{"compound": "interface between Co₃Ni and a-HfO₂, with 4.5 O/nm² at the interface", "method": "ML-r²SCAN", "remark": "a learned potential made the glass; this method failed a lab check", "EWF [eV]": 5.02}
{"compound": "largely disordered ScTc on amorphous HfO2 with 7 O/nm² between them", "method": "ML-r²SCAN", "remark": "a learned potential made the glass; this method failed a lab check", "EWF [eV]": 3.54}